compound	theory	remark	formation energy [eV/atom]
Ge14Sb8Se73Te5 glass	ML-r2SCAN+rVV10	a learned potential made the glass	-0.1